Learned estimates of DFT results for materials that may not exist (not calculations):

1. IrAg4Zn5 (P4/mmm): ML-DFT (r2SCAN) dielectric loss factor ε″ at 633 nm wavelength 10
2. Ru4MgAs12 (Im-3, cubic): ML-DFT (r2SCAN) dielectric loss factor ε″ at 633 nm wavelength 10
3. Al2Zr4La4Ge (C2/m, monoclinic): ML-DFT (r2SCAN) dielectric loss factor ε″ at 633 nm wavelength 22
4. Y2Be3Zn (Pmm2): ML-DFT (r2SCAN) dielectric loss factor ε″ at 633 nm wavelength 8
5. Al2GaZn8 (C2/m, monoclinic): ML-DFT (r2SCAN) dielectric loss factor ε″ at 633 nm wavelength 21
6. Ba3InO (Pm-3m): ML-DFT (r2SCAN) dielectric loss factor ε″ at 633 nm wavelength 9
7. Al6Pd4Ca (Pm, monoclinic): ML-DFT (r2SCAN) dielectric loss factor ε″ at 633 nm wavelength 14
8. NbTaSi (P-62m, hexagonal): ML-DFT (r2SCAN) dielectric loss factor ε″ at 633 nm wavelength 31
9. Pb3Sn2Cu7Ca3 (Pnma, orthorhombic): ML-DFT (r2SCAN) dielectric loss factor ε″ at 633 nm wavelength 21
10. Ir2Pd5BaLa (P4/mmm, tetragonal): ML-DFT (r2SCAN) dielectric loss factor ε″ at 633 nm wavelength 19
11. ZnPd2Ti3 (P-3m1, trigonal): ML-DFT (r2SCAN) dielectric loss factor ε″ at 633 nm wavelength 16
12. PtFe24Ga3Zn6TiBa2 (Immm, orthorhombic): ML-DFT (r2SCAN) dielectric loss factor ε″ at 633 nm wavelength 20
13. Y2OsZnC (P4/mmm): ML-DFT (r2SCAN) dielectric loss factor ε″ at 633 nm wavelength 18
14. Sb2In2AlSn3 (Pmmm): ML-DFT (r2SCAN) dielectric loss factor ε″ at 633 nm wavelength 29
15. Pt7Ag7Ga6La3 (R-3m, rhombohedral): ML-DFT (r2SCAN) dielectric loss factor ε″ at 633 nm wavelength 13
16. Mg3Pt4Sn (Pmmm): ML-DFT (r2SCAN) dielectric loss factor ε″ at 633 nm wavelength 16